Estimates, from a fitted model

Columns: ML-estimated fundamental band gap [eV]; ML-estimated thermal conductivity λ [W/(cm K)]; ML-estimated high-frequency permittivity; ML-estimated Vickers hardness [GPa]
Cs4Ag2TePt6Se15: 1.19 0.0068 8.5 1.6
CdAg2SiTe4: 1.43 0.0057 8.3 1.6
V2S2O9 (Fdd2): 2.40 0.045 3.36 6.3
Ba2GeSe2S2: 2.67 0.009 5.2 1.9
La2Zr2S2O5: 3.18 0.034 5.1 6.5
CaYb2S4: 2.52 0.021 5.4 3.0
TmVS4: 1.41 0.022 7.3 3.1
F2: 6.13 0.023 2.24 0.52
Mg2Re1.5Ti0.5O7: 1.40 0.036 5.5 10
Sc(InS2)3: 1.56 0.015 7.2 2.9
ZnSe0.95O0.05: 2.49 0.065 6.0 1.7
Li0.3Ag0.7InS2: 2.09 0.011 5.7 2.0
Co0.21Ni0.79Cr2O4: 2.76 0.066 4.95 12
Ga2AsN: 1.35 0.14 8.7 9
Cs2AgRhBr6: 1.68 0.0038 4.80 1.2
Tl0.01Li0.99Ba2GaS4: 3.43 0.015 4.81 2.8
Cs3Al9Bi4O21: 3.77 0.020 3.30 6.2
Cu9C2Se6I11Cl3: 1.75 0.008 5.8 1.4
TlCoC3Br12Cl3: 2.79 0.0065 3.67 0.8
Ga0.796In0.204As0.05Sb0.95: 0.52 0.066 14.6 3.8
I0.06Br0.94: 1.86 0.0061 5.5 0.48
NaSbFe2O5: 1.78 0.039 4.09 6.5
KLuSe2 (R-3m): 3.29 0.030 5.0 1.7
Li1.9K0.1O: 6.69 0.075 2.69 3.7
Na2Hg3Ge1.6Sn0.4S8: 2.62 0.0065 5.4 1.4
Sm2BeZn2S6: 2.88 0.012 6.3 3.9
Cs1.8Rb0.2AgBiBr6: 2.15 0.0033 4.71 0.73
CoIBr: 3.44 0.017 4.50 1.2
K2Na6Sb3: 1.10 0.015 6.9 1.3
SrKSb: 1.24 0.014 6.9 1.5
YMg2P3O11: 7.85 0.033 2.66 7.9